Please note that all values here are machine-learned estimates of the indicated method's results, not actual calculations or measurements. Some random noise has been added.

The ML-estimated HSE06 functional places the pairing energy (isolated neutral defects minus neutral pair, positive if bound) for interstitial S with one Cu atom in an interstitial position as its nearest neighbour in Si (Fd-3m) at about 0.9 eV.
Entry for interstitial C added to a cluster of four N substituted next to a vacancy in Si: ML-estimated HSE06 neutral-interstitial binding energy = 1.6 eV.
System: the complex formed when Cr at an interstitial site joins a cluster of four Be substituted next to a vacancy in germanium; functional: ML-estimated HSE06; sequential binding energy (energy with which the preformed neutral cluster holds one further neutral interstitial): 1.3 eV.
The ML-estimated HSE06 complex binding energy (sum of the two neutral formation energies minus that of the neutral pair) for one C atom in an interstitial position and interstitial Cr on neighbouring sites in silicon is 1.71 eV.
We report the ML-estimated HSE06 capture energy (drop in energy on adding one neutral interstitial to the neutral cluster) for the Mn_i defect added to a monovacancy with three P substituted in its first shell in Ge as 3.9 eV.
At the ML-estimated HSE06 level, the complex binding energy (sum of the two neutral formation energies minus that of the neutral pair) for one Li atom in an interstitial position immediately neighbouring the Co interstitial in Si is 0.9 eV.
